Estimated by a model fitted to DFT

gallium nitride (GaN), defect pair of W substituting for Ga and As substituting for N (W_Ga–As_N) by ML-predicted HSE06 => binding energy Eb for As_N× + W_Ga• -> (As_N–W_Ga)• (isolated defects minus complex) 0.51 eV
magnesium oxide (MgO), defect pair of N substituting for O and Ga substituting for O (N_O–Ga_O) by estimated HSE06 (remark: shallow levels aren't counted) => transition level (+4/+2) above Ev 1.64 eV